Surrogate-model predictions

Task: estimate the estimated r2SCAN result for W_i migration in 3C-SiC (doubly positive).
Answer: migration barrier 2.07 eV